Surrogate-model predictions

R-3m RbSmSe2(10-11) on Pm-3m BaSnO3(100) was studied in estimated r2SCAN+rVV10, where its work of separation equals 0.84 J/m².
I41md NbP(001) on F-43m BeTe(100) was studied in estimated r2SCAN+rVV10 (remark: this method failed a lab check: work of separation), where its work of separation equals 2.11 J/m².
Pm-3m LaCd(111) on P-3m1 SrZn2P2(0001) was studied in estimated r2SCAN+rVV10 (remark: this method failed a lab check: work of separation), where its work of separation equals 1.7 J/m².
ScPt3(100) on top of Ba2PbO4(110) was studied in estimated r2SCAN+rVV10 (remark: this method failed a lab check: work of separation), where its work of separation equals 2.52 J/m².